Calculated results with some random noise added

1. 4H-silicon carbide, Mg–H defect pair (Mg_Si–H_i): approximate HSE06 binding energy E_b for (Mg_Si-H_i)⁰ from Mg_Si⁻ + H_i⁺ (isolated defects minus complex) 1.48 eV
2. quartz-type germania, Si–vacancy defect pair (SiGe–VGe): approximate HSE06 (remark: the host may rearrange around Si_Ge–v_Ge(-2); Si_Ge–v_Ge can rearrange into a lower defect; v_Ge can rearrange into a lower defect) binding energy E_b for (Si_Ge-v_Ge)²⁻ from Si_Ge⁰ + v_Ge²⁻ (isolated defects minus complex) -0.3 eV
3. monoclinic zirconium dioxide, Al–La defect pair (AlZr–LaZr): approximate HSE06 (remark: the host may rearrange around Al_Zr–La_Zr(0); the host may rearrange around Al_Zr(+1); the host may rearrange around La_Zr(+2)) binding energy E_b for Fermi level at the host's own trapped hole's level (isolated defects minus complex) 1.61 eV
4. α-aluminum oxide, La–Mg defect pair (LaAl–MgAl): approximate HSE06 binding energy E_b for neutral defects (isolated defects minus complex) 1.05 eV
5. aluminum nitride, Ca–Ca defect pair (CaAl–CaAl): approximate HSE06 binding energy E_b for Fermi level at the valence band maximum (isolated defects minus complex) -0.1 eV
6. cubic scandia, Si–H defect pair (Si_Sc–H_i): approximate HSE06 binding energy E_b for (Si_Sc-H_i)²⁻ from Si_Sc⁻ + H_i⁻ (isolated defects minus complex) -0.27 eV
7. C (Fd-3m), O on C's site next to interstitial C: approximate HSE06 binding energy E_b for (O_C-C_i)⁰ from O_C⁰ + C_i⁰ (isolated defects minus complex) 10.13 eV
8. gallium(III) phosphide, S–vacancy defect pair (SP–VGa): approximate HSE06 (remark: v_Ga can rearrange into a lower defect) binding energy E_b for (S_P-v_Ga)²⁻ from S_P⁺ + v_Ga³⁻ (isolated defects minus complex) 1.83 eV
9. bixbyite indium(III) oxide, Sn–W defect pair (SnIn–WIn): approximate HSE06 binding energy E_b for neutral defects (isolated defects minus complex) 0.08 eV
10. HfZrO4 (Pc), N on O's site next to Ta on Hf's site, an ordered alloy: approximate HSE06 binding energy E_b for neutral defects (isolated defects minus complex) 3.75 eV
11. diamond cubic Si (Fd-3m), Sn on Si's site next to interstitial N: approximate HSE06 binding energy E_b for (Sn_Si-N_i)⁻ from Sn_Si⁰ + N_i⁻ (isolated defects minus complex) 0.1 eV
12. rutile titania (P42/mnm), F–Nb defect pair (FO–NbTi): approximate HSE06 (remark: sensitive to the host's soft mode) binding energy E_b for (F_O-Nb_Ti)⁺ from F_O⁰ + Nb_Ti⁺ (isolated defects minus complex) -0.37 eV
13. c-boron nitride, Si–vacancy defect pair (SiB–VB): approximate HSE06 binding energy E_b for (Si_B-v_B)⁻ from Si_B⁺ + v_B²⁻ (isolated defects minus complex) 2.43 eV
14. monoclinic hafnia (P21/c), C–H defect pair (C_O–H_i): approximate HSE06 binding energy E_b for Fermi level at the conduction band minimum (isolated defects minus complex) -0.36 eV
15. gallium(III) arsenide, Si–Si defect pair (SiAs–SiGa): approximate HSE06 binding energy E_b for Fermi level at the valence band maximum (isolated defects minus complex) 0.57 eV
16. 2H-molybdenum disulphide, Ti–vacancy defect pair (TiMo–VMo): approximate HSE06 binding energy E_b for (Ti_Mo-v_Mo)⁰ from Ti_Mo⁰ + v_Mo⁰ (isolated defects minus complex) 0.91 eV
17. gallium(III) nitride, Cd–P defect pair (CdGa–PN): approximate HSE06 (remark: Cd_Ga–P_N(+5) can rearrange into a lower defect; Cd_Ga–P_N(+5) may not be converged; Cd_Ga–P_N can rearrange into a lower defect) binding energy E_b for Fermi level at the valence band maximum (isolated defects minus complex) 2.87 eV
18. zircon-type hafnium orthosilicate, Al–Y defect pair (AlSi–YHf): approximate HSE06 binding energy E_b for (Al_Si-Y_Hf)²⁻ from Al_Si⁻ + Y_Hf⁻ (isolated defects minus complex) -0.54 eV
19. α-quartz silicon dioxide (P3221), Ge–Li defect pair (Ge_Si–Li_i): approximate HSE06 binding energy E_b for Fermi level at the valence band maximum (isolated defects minus complex) -0.04 eV
20. wurtzite ZnO (P63mc), vacancy of O next to a vacancy of O: approximate HSE06 binding energy E_b for Fermi level in the middle of the gap (isolated defects minus complex) -0.52 eV
21. cuprite (copper(I) oxide), copper divacancy (VCu–VCu): approximate HSE06 (remark: the host may rearrange around v_Cu(0)) binding energy E_b for neutral defects (isolated defects minus complex) -0.01 eV
22. ZnTe (F-43m), N on Te's site next to a vacancy of Zn: approximate HSE06 (remark: N_Te–v_Zn can rearrange into a lower defect) binding energy E_b for (N_Te-v_Zn)²⁻ from N_Te⁻ + v_Zn⁻ (isolated defects minus complex) 0.18 eV
23. beta-gallium(III) oxide (C2/m), O–O defect pair (O_i–O_i): approximate HSE06 binding energy E_b for neutral defects (isolated defects minus complex) -0.16 eV
24. germanium, Bi–Sn defect pair (BiGe–SnGe): approximate HSE06 binding energy E_b for neutral defects (isolated defects minus complex) 0.1 eV